Surrogate-model predictions

[ML-HSE06] bixbyite In2O3, Na_In-Cr_i pair: binding energy for E_F pinned at the host's own trapped hole's level = 1.93 eV
[estimated HSE06] cubic BN, Cl on N's site next to Ga on N's site: binding energy (positive if they attract) (Cl_N(+2) + Ga_N(0) → Cl_N–Ga_N(+2)) = 0.41 eV
[ML-predicted HSE06] wurtzite AlN [P63mc], substitutional Mn on the Al sublattice next to Se substituting for N: binding energy with the Fermi level at the conduction band's bottom = 1.07 eV
[ML-estimated HSE06] monoclinic HfO2, substitutional Nb on the Hf sublattice next to a Li atom at an interstitial site: pair binding energy at total charge -1 = 0.37 eV
[ML-estimated HSE06] zinc-blende SiGe [F-43m], nearest-neighbour configuration of a single B atom replacing Si and Sc occupying one Si site, an ordered alloy: binding energy for E_F pinned at the conduction band's bottom = -0.18 eV
[ML-predicted HSE06] HfZrO4 [Pc], barium at a hafnium site paired with tungsten replacing a hafnium atom, an ordered alloy (remark: shallow levels aren't counted): (-1/-2) level measured from the valence band maximum = 3.87 eV
[ML-predicted HSE06] β-Ga2O3, W substituting for Ga and Fe on the Ga sublattice side by side: binding energy for Fe_Ga(0) + W_Ga(+2) → Fe_Ga–W_Ga(+2) = 0.09 eV
[ML-predicted HSE06] diamond (C), interstitial Li next to interstitial Mn: binding energy with pair and constituents neutral = 3.21 eV
[ML-HSE06] rutile GeO2, complex of Ti replacing a Ge atom and the O vacancy: pair binding energy for a Fermi level at mid-gap = 0.03 eV
[ML-predicted HSE06] 4H-SiC [P63mc], Ga_C-C_i complex: fixed-charge binding energy for Ga_C(0) + C_i(+2) → Ga_C–C_i(+2) = 2.15 eV
[ML-HSE06] bixbyite Sc2O3, interstitially diffusing Co in charge state +3: migration enthalpy = 2.15 eV
[ML-estimated r2SCAN] α-Al2O3, diffusing Cr interstitials, q = +1: energy barrier for diffusion (excluding formation) = 3.23 eV
[ML-predicted HSE06] wurtzite ZnO, Si_Zn-Ta_Zn complex: charge-conserving binding energy for Si_Zn(+2) + Ta_Zn(+3) → Si_Zn–Ta_Zn(+5) = -2.21 eV
[surrogate HSE06] sphalerite (ZnS), Cu_Zn-V_S pair (remark: shallow levels aren't counted): +2/+1 level below the conduction band minimum = 3.35 eV
[ML-HSE06] InGaZnO4 [P2/m], Ca_Zn-Mg_Ga complex, an ordered alloy: energy lowering upon pairing, Ca_Zn(+1) + Mg_Ga(0) → Ca_Zn–Mg_Ga(+1) = 0.16 eV
[ML-estimated HSE06] CaF2 [Fm-3m], As_Ca-Cu_i pair (remark: shallow levels aren't counted): transition level below conduction band (+4/+3) = 7.64 eV
[ML-estimated HSE06] α-quartz SiO2 [P3221], nearest-neighbour pair of the F_i defect and Y on the Si sublattice: binding energy for Y_Si(-1) + F_i(0) → Y_Si–F_i(-1) = 1.34 eV
[ML-HSE06] diamond cubic Si [Fd-3m], C interstitial beside an Ag_Si substitution (remark: shallow levels aren't counted): -1/-2 charge-state transition energy above the VBM = 1.14 eV
[ML-estimated HSE06] rutile SnO2 [P42/mnm], interstitial Cl next to interstitial Mn (remark: shallow levels aren't counted): transition level above valence band (+3/+2) = 1.58 eV
[ML-estimated HSE06] α-SnO [P4/nmm], substitutional Ga on the Sn site in the first coordination shell of Nb substituting for Sn: energy lowering upon pairing, Ga_Sn(0) + Nb_Sn(+1) → Ga_Sn–Nb_Sn(+1) = 0.08 eV
[ML-predicted HSE06] rutile TiO2 [P42/mnm], nearest-neighbor pair of indium on the titanium site and arsenic replacing a titanium atom: neutral complex dissociation energy = 2.72 eV
[ML-predicted r2SCAN] Si3N4, O interstitial, q = +2, β-phase: migration enthalpy = 1.37 eV
[ML-HSE06] monoclinic ZrO2, nearest-neighbour pair of a single Ni interstitial and one Al atom in place of a host Zr atom: binding energy associated with Al_Zr(-1) + Ni_i(+1) → Al_Zr–Ni_i(0) = 1.1 eV
[ML-HSE06] sinoite (Si2N2O), interstitial Cl next to interstitial Cl: binding energy (positive if they attract) (between neutral defects) = 2.07 eV
[ML-estimated HSE06] hexagonal La2O3, nearest-neighbour configuration of Zr substituting for La and P on the O sublattice (remark: shallow levels aren't counted): ε(+2/0) referenced to the valence band edge = 2.64 eV
[surrogate HSE06] wurtzite GaN [P63mc], nearest-neighbour pair of Be on the Ga sublattice and O at an interstitial site: binding energy (attraction positive) for Be_Ga(0) + O_i(0) → Be_Ga–O_i(0) = 1.43 eV
[ML-HSE06] 2H-MoS2 [P63/mmc], single P atom replacing S and one Cl atom in an interstitial position on neighbouring sites: Fermi-level-dependent binding energy at the valence band's top = 1.1 eV
[ML-r2SCAN] BeO [P63mc], Ge atom at an interstitial site with charge 0, wurtzite: migration enthalpy = 0.95 eV
[estimated r2SCAN] W [Im-3m], As hopping via vacancies, bcc, on W's site, paired with a vacancy of W: energy barrier for diffusion (excluding formation) = 2.11 eV
[estimated HSE06] rhombohedral LaAlO3 [R-3c], Mo on Al's site next to Ta on Al's site (remark: shallow levels aren't counted): transition level above valence band (+2/+1) = 4.21 eV
[ML-estimated HSE06] bulk 2H-WSe2, strontium replacing a tungsten atom beside silicon at a tungsten site: binding energy (positive if they attract) (Fermi level at mid-gap) = 0.9 eV
[ML-estimated r2SCAN] zinc-blende CdTe, interstitial La in charge state +3: activation energy for migration = 1.13 eV